Estimates, from a fitted model

# ML-estimated elastic constant C33 [GPa]; ML-estimated Debye temperature Θ_D [K]; ML-estimated volume per atom [Å³]; ML-estimated highest Γ-point phonon frequency [cm-1]; ML-estimated bulk modulus K [GPa]
SeCoAl4Ge2, 153 381 18.12 380 85
ordered K1.5Rb0.5CrO4, 52 270 17.25 950 27.9
GeO, 58 380 15.04 570 39.6
Ca5C2Se4S3, 80 255 24.1 930 41.8
MoC, 818 756 10.25 590 351
Fe2CuB2C, 310 541 8.85 940 201
ScSF, 131 443 17.34 450 78
tetragonal YNi2C2O [I4/mmm], 220 407 11.60 1100 157
Nd0.3Er0.7, 74 174 31.4 130 41.1
Nd2ZnMgSe3S2, 104 265 23.1 350 64
Mo5SnP2, 350 385 15.20 430 223
FeN0.96O0.04, 313 500 9.90 610 186
RuC, 673 587 9.85 580 314
Ru0.9Rh0.1, 588 522 13.61 260 310
tetragonal BaSr2F6 [I4/mmm], 108 333 17.44 320 62
trigonal Tl2GeF6 [P-3m1], 42.9 161 16.79 580 23.1
Ge2P, 97 329 20.8 350 44.5
Cs3GaSe3, 36.2 127 38.6 250 15.3
Zn2Cr, 156 357 14.22 240 96
Mn3.1Sn0.9, 163 291 15.57 230 67
VGe2, 332 492 14.89 290 135
Cs2Tc2P2PtO14, 49.5 234 16.67 1200 27.4
ScNi2Si2, 257 459 13.85 460 153
LiNi6P6, 253 430 12.80 470 147
GaN0.98O0.02, 385 626 11.45 700 202
Ba2.7Sr0.3V2O8, 160 334 15.80 900 70
K3NaCr2Se8, 30.4 163 28.8 360 17.0
GdB2, 294 559 12.44 640 148
FeAsS4, 65 300 20.1 460 34.7
ZnH2, 49.0 326 11.14 1800 23.2
Tm6WO12, 281 397 13.11 800 158
KInSe1.2O0.8, 53 202 25.8 590 32.9